Estimates for ideal, clean interfaces

## P6₃/mmc PtSn(101̄0) deposited on I4/mcm W₂B(211)
ML-r2SCAN+rVV10 results
work of interfacial separation: 2.7 J/m^2

## Pnma Cr₃C₂(001) deposited on F4̄3m CuI(100)
ML-r2SCAN+rVV10 results
remark: this method failed a lab check: work of separation
work of interfacial separation: 1.1 J/m^2

## P6/mmm NbAu₂(101̄1) deposited on Cmcm CaTi₂O₄(001)
ML-r2SCAN+rVV10 results
work of interfacial separation: 2.4 J/m^2

## Pm3̄m SrTiO₃(100) deposited on P4̄m2 InGaSb₂(001) [zincblende (100)]
ML-r2SCAN+rVV10 results
work of interfacial separation: 0.8 J/m^2

## P6₃/mmc Cd(0001) deposited on R3̄m CsICl₂(112̄0)
ML-r2SCAN+rVV10 results
remark: this method failed a lab check: work of separation
work of interfacial separation: 0.3 J/m^2

## Zn(0001) coating on orthorhombic perovskite-structured LaInO₃(010)
ML-r2SCAN+rVV10 results
remark: this method failed a lab check: a work of adhesion's change between two substrates
work of separation (WoS): 1.8 J/m^2

## R3̄m Bi(011̄5) deposited on Pnma Pt₃Ge₂(100)
ML-r2SCAN+rVV10 results
work of interfacial separation: 1.8 J/m^2

## I4/mcm W₅Si₃(110) deposited on P6₃/mmc Ru(0001)
ML-r2SCAN+rVV10 results
work of interfacial separation: 5.1 J/m^2